At the ML-r2SCAN meta-GGA level, La3AgGa in Cmcm shows a states at Fermi level with spin-orbit coupling of 0.81 per eV per atom.
According to ML-r2SCAN meta-GGA, Y6Pt5Au intermetallic in Immm, no. 71 has a states at Fermi level with spin-orbit coupling of 0.563 per eV per atom.
At the ML-r2SCAN meta-GGA level, LaMo2Co3 intermetallic in P4/mmm, no. 123 shows a states at Fermi level with spin-orbit coupling of 0.69 per eV per atom.
At the ML-r2SCAN meta-GGA level, YNiPt2 intermetallic in P63/mmc, no. 194 shows a states at Fermi level with spin-orbit coupling of 0.616 per eV per atom.